Machine-learning estimates for materials that may not exist

With ML-DFT (r2SCAN), we obtain for orthorhombic YScSi (yttrium scandium silicide) (Pmn21, No. 31) a formation energy of -0.69 eV/atom.